ML-r²SCAN with HSE06 band edges predicts that antisite yttrium on the gallium sublattice (YGa) in Ca6Y2Ga4O15 [C2, No. 5] (remark: further charges may be stable) has a transition level above valence band (+1/0) of 0.94 eV.

ML-r²SCAN+rVV10 with HSE06 band edges gives selenium-site fluorine (FSe) in AgMg2InSe4 [I-42m, No. 121] (remark: further charges may be stable) a transition level above valence band (0/-1) of 1.63 eV.